Within ML-DFT-r2SCAN, CsGd(SO4)2 in P-3 is found to have a bulk modulus B of 19.1 GPa. Within ML-r²SCAN+rVV10, amorphous Ta74Ti26 oxide (remark: a learned potential made the glass) is found to have a density of 6.80 g/cm3. Within ML-DFT-r2SCAN, LuAl(BO3)2 in R-3 is found to have a hole mass of 2.52 mₑ. Within ML-r²SCAN+rVV10 with HSE06 band edges, Ru5Si3(010) on a BPO4(100) substrate (remark: this method failed a lab check) is found to have an n-SBH of 2.92 eV. amorphous La0.82Si0.18O1.59 was studied in ML-DFT-r2SCAN (remark: a learned potential made the glass), where its static dielectric constant equals 22.6. Within ML-DFT-HSE06, Zn2Be4SeS5 in P1 is found to have an optical dielectric constant of 5.16. Within ML-DFT-r2SCAN, Cs3KCd2Pb2 in Pm is found to have a lattice contribution to the thermal conductivity at 300 K (directional average, single isotope per element, r2SCAN + BTE) of 0.32 W/m-K. Within ML-r²SCAN+U+rVV10, the RbLiSeO4 (10-10) surface in P6_3 is found to have an ionization energy of 6.36 eV.